Neural-network predictions for materials that may not exist (not first-principles results)

Calculations on P4<sub>2</sub>/ncm AuBr(001)/I-42m Cu<sub>2</sub>BeSiTe<sub>4</sub>(103) with ML-r2SCAN+rVV10 with HSE06 band edges yield a valence band offset E<sub>v</sub>(AuBr) − E<sub>v</sub>(Cu<sub>2</sub>BeSiTe<sub>4</sub>) of -1.05 eV.

Calculations on a (110)-oriented SrZn<sub>4</sub>Ge<sub>3</sub> surface [#123] with an ML model of the study of adsorption in HSE06+D4 (starting from r2SCAN's structures) yield a ΔE<sub>ads</sub>(CO) at the HSE06-D4 level of -0.59 eV.

With ML-HSE06, we obtain for Y<sub>2</sub>ZnNiSe<sub>5</sub> [#6] an estimated E<sub>g</sub> of 1.09 eV.

With ML-r2SCAN+rVV10, we obtain for SrZrRu<sub>2</sub>As<sub>2</sub> [#194] an E<sub>form</sub> of -0.79 eV atom⁻¹.

With ML-r2SCAN with HSE06 band edges, we obtain for the barium vacancy in BaHg<sub>2</sub>As<sub>2</sub> [#62] (remark: further charges may be stable) a (0/−1) thermodynamic transition level above the valence band edge of 0.03 eV.

With ML-r2SCAN+rVV10, we obtain for the (111) surface of ZnAl3B [Pm-3m] an E<sub>vac</sub> − E<sub>F</sub> of 4.36 eV.

With ML-r2SCAN+rVV10, we obtain for single-layer Bi<sub>2</sub>Se<sub>3</sub> supported on PdTe<sub>2</sub> a W<sub>ad</sub> (unrelaxed) of 0.30 J/m2.

With ML-r2SCAN, we obtain for CsMgFeH7 [C2] an electronic contribution to the dielectric constant from r2SCAN of 3.52.